* Ir(111) on TiC(110) (rock salt structure): ML-r2SCAN+rVV10 (remark: this method failed a lab check) Young contact angle θY 37 degrees